Within an ML model of a dielectric-dependent hybrid+SOC, the PbHfO3/CaHfO3 interface grown on KSbO3(001) (remark: this method failed a lab check) is found to have a hole barrier from the first layer into the second of 1.13 eV.

Within an ML model of a dielectric-dependent hybrid+SOC, Sr0.5Ca0.5SnO3/PbHfO3 on AgTa0.25Nb0.75O3(001) (remark: this method failed a lab check) is found to have a hole barrier from the first layer into the second of -1.56 eV.